| formula | method | remark | result |
|---|---|---|---|
| melt-quenched amorphous SiO2-TiO2-Ta2O5 (molar ratio 44.2:45.3:10.5) | ML-DFT-r2SCAN | a learned potential made the glass | predicted band gap including tail states 3.24 eV |
| amorphous Si15Sb7As48Se30 | ML-DFT-HSE06 | a learned potential made the glass | predicted bandgap without tail states 1.94 eV |